Predictions of a model fitted to DFT for possibly hypothetical materials (not first-principles results)

With ML-r²SCAN with hybrid band edges, we obtain for amorphous Ge0.7Zr0.3O2 on monolayer MoSe2 (remark: a learned potential made the glass; this method failed a lab check) a conduction band offset (Ge0.7Zr0.3O2 relative to MoSe2) of 0.73 eV.